Estimated by a model fitted to DFT

At the surrogate r2SCAN+rVV10 level, tetragonal NbP(103) deposited on hexagonal YGa₂(0001) shows a work of separation of 2.87 J/m².
According to surrogate r2SCAN+rVV10, Pm-3m NbO(100) on Pm-3m PbTiO3(100) (remark: this method failed a lab check: work of separation) has a work of separation of 3.01 J/m².
At the surrogate r2SCAN+rVV10 level, Cmc21 WP2(010) on R-3 NiTiO3(10-11) (remark: this method failed a lab check: work of separation) shows a work of separation of 1.27 J/m².
At the surrogate r2SCAN+rVV10 level, tetragonal Mo₂B(101) deposited on tetragonal NbPd₃(101) shows a work of separation of 5.38 J/m².
At the surrogate r2SCAN+rVV10 level, Fm-3m NdS(100) on Fm-3m SrSe(100) (remark: this method failed a lab check: work of separation) shows a work of separation of 0.48 J/m².
At the surrogate r2SCAN+rVV10 level, a Pb(111) coating on NaF(110) (rock salt structure) (remark: this method failed a lab check: a work of adhesion's change between two substrates) shows a work of separation of 0.33 J/m².
At the surrogate r2SCAN+rVV10 level, marcasite-type NiSb₂(101) deposited on orthorhombic Zn₂SnO₄(010) [spinel (110)] (remark: this method failed a lab check: work of separation) shows a work of separation of 1.68 J/m².
At the surrogate r2SCAN+rVV10 level, tetragonal TaAs(103) deposited on A15 Nb₃Te(110) shows a work of separation of 3.54 J/m².
At the surrogate r2SCAN+rVV10 level, hexagonal LiPd(0001) deposited on α-MoB(001) shows a work of separation of 3.02 J/m².
According to surrogate r2SCAN+rVV10, orthorhombic MoP₂(010) deposited on hexagonal MoTe₂(0001) (remark: this method failed a lab check: work of separation) has a work of separation of 0.39 J/m².
According to surrogate r2SCAN+rVV10, tetragonal ZnF₂(100) deposited on skutterudite CoSb₃(110) has a work of separation of 0.59 J/m².
At the surrogate r2SCAN+rVV10 level, trigonal CaMg₂As₂(0001) deposited on chalcopyrite CaGeN₂(110) shows a work of separation of 1.26 J/m².